Estimates from a network trained on simulations for known or invented materials (not calculations):

With ML-r2SCAN+rVV10, we obtain for monolayer GeS on Ca2N an unrelaxed work of separation W<sub>sep</sub> of 2.28 J/m2.